compound  space group  theory  remark  result
Nb3GaFeSe8  R3m  ML-DFT (r2SCAN)  -  elastic constant C13 31 GPa
AlKSiO4  P6_3  ML-DFT (r2SCAN)  -  Debye characteristic temperature from the first moment of the phonon spectrum 879 K
AlLaSr2Ge2O9  Cmcm  ML-hybrid DFT (HSE06)  -  electronic polarizability 20.7 Å³ per formula unit
Hf2CoPd5  Imm2  ML-DFT (r2SCAN)  -  maximum plasma frequency 3.36 eV
Al2Pt4MgLa  R-3m  ML-DFT (r2SCAN)  -  reflectivity for light of wavelength 650 nm 69.5 %
In2Zn2Sr  P2_1/m  ML-DFT (r2SCAN)  -  imaginary part of the interband dielectric function at 1.5 eV 18.8
Hf3Zr5La  P6_3/mcm  ML-DFT (r2SCAN)  -  imaginary part of the interband dielectric function at 0.5 eV 81
RhTiSc  P4/nmm  ML-DFT (r2SCAN)  -  elastic constant C11 215 GPa
amorphous niobium tantalum oxide (Nb0.56Ta0.44O2.5)  -  ML-r²SCAN+rVV10  a learned potential made the glass  mean coordination of the cations 5.57
Al3CuNi2Ti3  P-62m  ML-DFT (r2SCAN)  -  bare intraband plasma frequency ħω_p 2.58 eV
Y2Te5  Cmcm  ML-r²SCAN+rVV10  -  imaginary part of the interband dielectric function at 0.5 eV 17.8
Rh3InS6  I4_1/amd  ML-r²SCAN+rVV10  -  volume per atom 18.9 Å³/atom